Machine-learned estimates follow: all values approximate what the named method would give, and none is a calculation or measurement. Some random noise has been added.

The predicted binding energy (neutral pair from neutral constituents, positive means attraction) for the nickel interstitial complexed with a strontium atom occupying a gallium lattice site in beta-gallium(III) oxide (#12), using ML-HSE, is 3.3 eV.
For the binding energy (positive if they attract) (between neutral defects) of H on O's site next to interstitial F in alpha-SnO (P4/nmm), ML-HSE yields about 1.18 eV.
For the O_i-In_Ti complex in tetragonal strontium titanium oxide (I4/mcm, #140), ML-HSE gives the binding energy of the complex for neutral defects (positive means attraction) as about 0.3 eV.
Density functional theory with ML-HSE puts the complex binding energy (positive means attraction) for neutral defects for a phosphorus–scandium defect pair (P_Ce–Sc_i) in ceria (CeO2) (Fm-3m, no. 225) at 3.59 eV.
